ML-r²SCAN+rVV10 predicts that the (001) face of tetragonal Tm2PbTe (space group I4_1/amd) has a WF of 3.90 eV.